Surrogate-model predictions

crystal, symmetry, case, theory, migration barrier [eV]
zinc-blende cadmium telluride, -, "v(Te)-mediated Se(Te) diffusion, q=0", estimated DFT-r2SCAN, 1.86
monoclinic hafnium oxide, -, "v(Hf)-mediated In(Hf) diffusion, q=-5", estimated DFT-HSE06, 2.39
α-quartz germanium dioxide, -, "v(O)-mediated C(O) diffusion, q=+2", ML-predicted DFT-r2SCAN, 2.76
diamond-cubic germanium, -, "diffusion of interstitial Ru, q=0", estimated DFT-r2SCAN, 0.71
zinc-blende gallium antimonide, -, "diffusion of interstitial Mn, q=+1", estimated DFT-HSE06, 0.42
bcc tantalum, -, diffusion of interstitial F, ML-DFT-r2SCAN, 0.79
cuprite cuprous oxide, -, "diffusion of interstitial B, q=+1", estimated DFT-HSE06, 1.07
Sc2O3, Ia-3, "Y migration by the interstitial mechanism, bixbyite, charge +3", ML-DFT-HSE06, 2.09
Si2N2O, Cmc21, "Zr migration by the interstitial mechanism, orthorhombic, charge +4", ML-estimated DFT-HSE06, 1.61
zinc-blende gallium arsenide, -, "diffusion of interstitial Ge, q=-2", ML-estimated DFT-HSE06, 1.04
β-gallium oxide, -, "diffusion of interstitial Sb, q=-1", ML-predicted DFT-r2SCAN, 0.47
tetragonal strontium titanate, -, "diffusion of interstitial Te, q=0", ML-DFT-HSE06, 1.13